# Learned estimates of DFT results for materials that may not exist (not simulated directly)

With ML-r2SCAN+rVV10, we obtain for Ag(001) on an IrSi(010) (MnP type) substrate (remark: this method failed a lab check) an interface separation energy of 2.5 J m-2.